# Learned estimates of DFT results for real and hypothetical materials (not calculations)

monoclinic lithium yttrium actinium sulfide Li$_{3}$Y$_{2}$AcS$_{6}$ (space group C2/m); ML-r²SCAN; formation enthalpy: -2.1 eV per atom
monoclinic beryllium zirconium sulfide BeZrS$_{3}$ (space group P2$_{1}$/m); ML-r2SCAN+rVV10; formation enthalpy: -1.4 eV per atom
monoclinic bismuth niobium oxide BiNbO$_{3}$ (space group P2$_{1}$); ML-r2SCAN+rVV10; formation enthalpy: -2.2 eV per atom
monoclinic CsScGeTe$_{3}$ (space group P2$_{1}$/m); ML-r2SCAN+rVV10; formation enthalpy: -1.0 eV per atom
tetragonal Li$_{5}$Y$_{5}$Ge$_{4}$N$_{12}$ (space group P$\bar{4}$b2); ML-r²SCAN; formation enthalpy: -1.0 eV per atom
Sr12H4As3O16 (space group P-4); ML-r²SCAN; formation enthalpy: -2.4 eV per atom
monoclinic Ta$_{6}$SiC$_{5}$ (space group Cm); ML-r2SCAN+rVV10; formation enthalpy: -0.6 eV per atom
orthorhombic calcium lanthanum aluminum oxide CaLaAl$_{3}$O$_{7}$ (space group Cmm2); ML-r²SCAN; formation enthalpy: -3.4 eV per atom
rhombohedral intermetallic Hf$_{2}$Ni$_{2}$Cu$_{3}$ (space group R$\bar{3}$m); ML-r²SCAN; formation enthalpy: -0.2 eV per atom
orthorhombic strontium hafnium oxide Sr$_{6}$HfO$_{8}$ (space group Fmmm); ML-HSE; formation enthalpy: -3.0 eV per atom
Y3Ga5GeO14 (space group P3); ML-r²SCAN; formation enthalpy: -2.6 eV per atom
monoclinic strontium platinum tin oxide SrPt$_{2}$SnO$_{6}$ (space group P2/m); ML-HSE; formation enthalpy: -1.3 eV per atom
orthorhombic titanium niobium oxide Ti$_{7}$NbO$_{16}$ (space group Immm); ML-r²SCAN; formation enthalpy: -3.2 eV per atom
orthorhombic aluminum chromium oxide Al$_{2}$Cr$_{3}$O$_{12}$ (space group Pbcn); ML-r2SCAN+U+rVV10; formation enthalpy: -2.1 eV per atom
hexagonal magnesium gold antimonide MgAuSb (space group P6$_{3}$mc); ML-r²SCAN; formation enthalpy: -0.4 eV per atom
triclinic Cs$_{7}$SrTe$_{5}$F$_{23}$ (space group P$\bar{1}$); ML-r2SCAN+rVV10; formation enthalpy: -2.7 eV per atom
cubic Li$_{6}$NF$_{3}$ (space group Fm$\bar{3}$m); ML-r²SCAN; formation enthalpy: -2.1 eV per atom
UTiSb (space group Amm2); ML-r²SCAN; formation enthalpy: -0.5 eV per atom
monoclinic thallium silver zinc sulfide TlAgZn$_{14}$S$_{16}$ (space group Cm); ML-r²SCAN; formation enthalpy: -0.9 eV per atom
triclinic Ge$_{7}$H$_{14}$ClN$_{10}$YO$_{6}$ (space group P$\bar{1}$); ML-r2SCAN+rVV10; formation enthalpy: -0.8 eV per atom
monoclinic bismuth magnesium fluoride BiMgF$_{5}$ (space group C2/c); ML-r2SCAN+U; formation enthalpy: -3.1 eV per atom
monoclinic intermetallic Sr$_{3}$Pd$_{4}$Au$_{2}$ (space group C2/m); ML-r²SCAN; formation enthalpy: -0.7 eV per atom
ScHfCoZn (space group P-3m1); ML-r²SCAN; formation enthalpy: -0.3 eV per atom
triclinic intermetallic CrPd$_{4}$Al$_{2}$ (space group P1); ML-r²SCAN; formation enthalpy: -0.6 eV per atom